| compound | functional | remark | estimated Tauc gap [eV] |
|---|---|---|---|
| amorphous Hf60Al20Zr17Lu3 oxynitride with 40% N | ML-r2SCAN with HSE06's shift | a learned potential made the glass; this method failed a lab check | 3.5 |
| amorphous La54Zr29Mg17 oxynitride with 22% N | ML-r2SCAN with HSE06's shift | a learned potential made the glass; this method failed a lab check | 3.4 |